A fitted model's guesses for materials that may not exist (not first-principles results):

At the ML-r²SCAN shifted to the HSE06 gap level, BaCeNb2O8 in P-3m1 shows a refractive index at 589 nm (across c) of 1.90.
According to ML-r²SCAN+U+rVV10 shifted to the HSE06 gap, Cr3SeBr7 in P3m1 has a refractive index at 589 nm (across c) of 2.60.
At the ML-r²SCAN shifted to the HSE06 gap level, Na₆CdO₄ in P4₂/nmc, tetragonal shows a refractive index at 589 nm (across c) of 1.82.
At the ML-r²SCAN shifted to the HSE06 gap level, AgGeBO₄ in I4̄, tetragonal shows a refractive index at 589 nm (across c) of 1.79.
At the ML-r²SCAN+rVV10 shifted to the HSE06 gap level, Ca₈AuP₅ in I4̄, tetragonal shows a refractive index at 589 nm (across c) of 3.92.
According to ML-r²SCAN shifted to the HSE06 gap, K8WO4F6 in P-42m has a refractive index at 589 nm (across c) of 1.53.
At the ML-r²SCAN shifted to the HSE06 gap + spin-orbit coupling level, RbBiS₂ in I4̄2d, tetragonal shows a refractive index at 589 nm (across c) of 3.27.
At the ML-r²SCAN+rVV10 shifted to the HSE06 gap level, Bi₂Ba₂O₅ in P3̄m1, trigonal shows a refractive index at 589 nm (across c) of 2.30.